These calculated values have been blurred a little, so none is exact.

For the minimum energy found with respect to the nearest pair for charge 0 and defect–defect distance 4.52 Å of Sr on Hf's site next to a vacancy of O in monoclinic HfO2 (P21/c), approximate r2SCAN meta-GGA yields 1.25 eV.
Note that the approximate r2SCAN meta-GGA minimum energy found with respect to the nearest pair for charge +2 and defect–defect distance 3.53 Å for Cl on O's site next to Ti on Ga's site in beta-Ga2O3 (C2/m) is about -0.5 eV.
With the approximate r2SCAN meta-GGA functional, the ΔE (substituting for Ge in bulk Si0.75Ge0.25, relative to the main interface site) for N in place of Ge or Si at the interface of Si0.75Ge0.25 on Si(001) (1.69×10¹⁴ per cm²) (remark: another sort of site lies lower; the alloy is an ordered stand-in; a nearly equal site gives another shift) works out to 0.04 eV.
When the Ca_Al–C_N complex in wurtzite AlN is treated with approximate HSE06 hybrid DFT, the metastable (0/+1) donor level above the valence band is about 0.7 eV.
